{"formula": "Ba10O24P6Se", "sg": "No. 147", "xc": "ML-r2SCAN", "F_vib including zero-point energy at 600 K [meV per atom]": -68}
{"formula": "Cr2O8RaZn", "sg": "No. 148", "xc": "ML-r2SCAN", "F_vib including zero-point energy at 600 K [meV per atom]": -59}
{"formula": "BaPd2Sn2", "sg": "No. 139", "xc": "ML-r2SCAN", "F_vib including zero-point energy at 600 K [meV per atom]": -243}
{"formula": "AlK2LiO3", "sg": "No. 67", "xc": "ML-r2SCAN", "F_vib including zero-point energy at 600 K [meV per atom]": -59}
{"formula": "BeGa2P4Sn", "sg": "No. 121", "xc": "ML-r²SCAN+rVV10", "F_vib including zero-point energy at 600 K [meV per atom]": -84}
{"formula": "F11Ge2Y", "sg": "No. 23", "xc": "ML-r2SCAN", "F_vib including zero-point energy at 600 K [meV per atom]": -71}
{"formula": "AlBBaO4", "sg": "No. 14", "xc": "ML-r2SCAN", "F_vib including zero-point energy at 600 K [meV per atom]": -11}
{"formula": "As2S3", "sg": "No. 31", "xc": "ML-r²SCAN+rVV10", "F_vib including zero-point energy at 600 K [meV per atom]": -143}